Throughout this document, values are a machine-learned model's estimates of what the named functional would produce, not calculations or measurements. Some random noise has been added.

The estimated HSE06 value of the interstitial detachment energy (cost of moving the added interstitial far from the cluster, all species neutral) for a monovacancy with two Al substituted in its first shell in Ge (Fd-3m) after capturing one Pt atom in an interstitial position is about 4.5 eV.
The estimated r2SCAN+rVV10 value of the relaxed separation work for Mo(110) bonded to Si-ended CoSi(111) (FeSi structure) with 4.0 atoms/nm² of O in between (remark: this method has passed no lab check, and failed one on pairs that react) is 3.1 J/m2.
In this work, the defect-pair binding energy (all species neutral, positive for attraction) for the As_Cd substitutional defect directly beside an extra Ag atom between lattice sites in zinc-blende CdTe at the estimated HSE06 level is about 0.4 eV.
The short answer is that the estimated HSE06 pairing energy (isolated neutral defects minus neutral pair, positive if bound) for F on the As sublattice paired with O substituting for As at nearest-neighbour distance in GaAs (F-43m) is 0.79 eV.
Estimated relaxed film-substrate work of separation for a layer of Cu(111) on a substrate of ZrO2-ended cubic perovskite-type BaZrO3(001) with 0.55 ML of F sandwiched between them (remark: not checked against measurements) (estimated r2SCAN): 1.0 J/m².
The entry for SrO(001) (rock salt structure) coated with Cu3Au(111), with an amount of H equivalent to 1/3 ML at the boundary (remark: not checked against measurements) records the estimated r2SCAN relaxed separation energy per unit area as about 0.65 J/m2.
Density functional theory with estimated r2SCAN puts the interface segregation energy (referenced to the dopant inside the semiconductor, negative if the best interface site attracts it) for Zn on the Si sublattice in the interfacial region of VGe2/SiGe(110) (remark: an idealized interface) at -1.0 eV.
We consider a vacant site bordered by three As in substitutional positions in Si (Fd-3m) with the Nb_i defect attached, for which the estimated HSE06 incremental binding energy (separate cluster and interstitial minus the combined complex, all neutral) is about 1.56 eV.
The estimated HSE06 prediction for the interstitial detachment energy (cost of moving the added interstitial far from the cluster, all species neutral) of a single Co interstitial held at a vacancy whose nearest neighbours include four Al in germanium is about 1.8 eV.
We report the estimated HSE06 neutral-state binding energy for H occupying one O site and the C_i defect in adjacent positions in the ZrSiO4 lattice as 3.03 eV.
With exchange and correlation described by estimated r2SCAN, the interfacial work of separation for Ag(001)/HfC(001) (rock salt structure) with 14.0 atoms/nm² of H between film and substrate (remark: not checked against measurements) is 1.06 J/m2.
With estimated r2SCAN+rVV10, the work of separation (relaxed separated slabs minus the joined interface, per unit area, with the impurity on its preferred side) for K(110) on calcium hexaboride-type LaB6(111) with B at a coverage of 4.50 ML where the two meet (remark: this method has passed no lab check, and failed one on pairs that react) is 1.74 J/m².
In estimated HSE06, the incremental binding energy (separate cluster and interstitial minus the combined complex, all neutral) associated with an interstitial Ti atom bound to the vacancy-centred P2V cluster in silicon is 2.8 eV.
Note on As occupying one O site next to the Cr-on-Si substitution in SiO2 (P3221): neutral-state binding energy with estimated HSE06 is 2.1 eV.
With the estimated r2SCAN functional, the energy of segregation (dopant at the optimal interface site minus dopant in the semiconductor) for Sb at a site normally held by Si at the AuCu/Si(001) interface (remark: an idealized interface) works out to -1.1 eV.
